Surrogate-model predictions

rhombohedral Ti₈C₅(01-15)/cubic LuPd(100) | estimated r2SCAN+rVV10 | ideal work of separation (W_sep): 2.96 J m-2
tetragonal HfSiS(001)/cubic MgTe₂(100) | estimated r2SCAN+rVV10 (remark: this method failed a lab check: work of separation) | ideal work of separation (W_sep): 0.33 J m-2
Pbcn V2C(010) on Pm-3m YPd3(111) | estimated r2SCAN+rVV10 | ideal work of separation (W_sep): 3.53 J m-2
cubic YPt₃(110)/cubic ThRh₃(110) | estimated r2SCAN+rVV10 | ideal work of separation (W_sep): 4.89 J m-2
cubic LaCd(100)/tetragonal Ta₂Ni(211) | estimated r2SCAN+rVV10 | ideal work of separation (W_sep): 2.83 J m-2
cubic LaSb(100)/cubic YPtSb(100) | estimated r2SCAN+rVV10 (remark: this method failed a lab check: work of separation) | ideal work of separation (W_sep): 1.89 J m-2
tetragonal Hf₅Te₄(110)/hexagonal Zn(0001) | estimated r2SCAN+rVV10 | ideal work of separation (W_sep): 1.03 J m-2
Pmn21 TaIrTe4(001) on Fd-3m Bi2Ir2O7(111) | estimated r2SCAN+rVV10 | ideal work of separation (W_sep): 0.95 J m-2
trigonal BaZnO₂(01-12)/tetragonal ZnAl₂Te₄(100) | estimated r2SCAN+rVV10 | ideal work of separation (W_sep): 0.51 J m-2
Ta(110) coating on ZnO(10−10) | estimated r2SCAN+rVV10 (remark: this method failed a lab check: a work of adhesion's change between two substrates) | separation work: 2.77 J m-2
Fm-3m ZrB12(100) on C2/m CoGe(100) | estimated r2SCAN+rVV10 | ideal work of separation (W_sep): 3.16 J m-2
rhombohedral Sr₃V₂O₈(01-12)/rhombohedral KBrO₃(11-20) | estimated r2SCAN+rVV10 | ideal work of separation (W_sep): 0.61 J m-2